These calculated values have been blurred a little, so none is exact.

The short answer is that the approximate r2SCAN with HSE06 band edges barrier height ΦBn for a film of Gd5Si3 on Si(111), with H segregated at the interface (remark: this method failed its lab check; 4f levels left out) is 0.16 eV.
According to approximate r2SCAN+rVV10, the work per unit area to separate the interface into two free surfaces for CoSn(10-10) on top of WC(11-20) equals 3.32 J/m^2.
For reference, the approximate r2SCAN+rVV10 work per unit area to separate the interface into two free surfaces for Mo(110) on top of Hf2Si(211) is about 5.48 J/m^2.
Question: For a pair made of the Ga vacancy and a N-on-P substitution in 3C-GaP (remark: N_P–v_Ga can rearrange into a lower defect), what is the (−3/−2) defect level above the top of the valence band in approximate HSE06? Answer: 1.0 eV.
In the approximate r2SCAN (VASP, unrelaxed, k points: 2) description of the B-for-Si substitution in layer 2 of a-Ti0.50Si0.50/Si interface sample 26 (site 2, NN: 1 Ti + 4 Si), the electron Schottky barrier shift ΔφBn is about 0.26 eV.
For the complex binding energy (positive = bound) for Fermi level at the conduction band minimum of Mg on Hf's site next to Mg on Hf's site in HfZrO4 (Pc, an ordered alloy) (remark: Mg_Hf–Mg_Hf(-4) can rearrange into a lower defect; Mg_Hf–Mg_Hf(-4) may not be converged), approximate HSE06 yields about -0.8 eV.
The approximate r2SCAN+rVV10 with HSE06 band edges prediction for the conduction band offset ΔEc (positive if lower in AgCl) of the LiF(100)/AgCl(100) heterointerface is about 5.55 eV.
Method: approximate HSE06; property: relative energy (Ga site in bulk-like In0.25Ga0.75As vs. main interface site); structure: substitutional Fe on the Ga or In site at the In0.25Ga0.75As/GaAs(001) heterointerface (areal density 1.56 × 10¹⁴ cm⁻²); value: about 0.0 eV.
For reference, the approximate r2SCAN+rVV10 with HSE06 band edges valence band offset ΔEv (positive if lower in MoTeSe) for a MoTeSe/CdPSe3 van der Waals heterostructure (remark: this method failed a lab check: barrier for holes) is about -0.67 eV.
For a pair made of a Si-on-C antisite defect and a F-on-C substitution in 4H-SiC (P6_3mc), the relative energy of the most stable configuration found at 4.36 Å separation (q = +3, closest pair set to zero) at the approximate r²SCAN level of theory is about 0.11 eV.
Result for a MoSTe/MoSeTe van der Waals heterostructure (remark: this method failed a lab check: barrier for holes), approximate r2SCAN+rVV10 with HSE06 band edges level, valence band offset ΔEv (positive if lower in MoSTe): about -0.3 eV.
Applied to a Σ3(111) grain boundary in W with B in hole 1, in a 2-fold cell, approximate r2SCAN (Ansatz, relaxing) gives the GB segregation energy E_seg per defect as -3.43 eV.
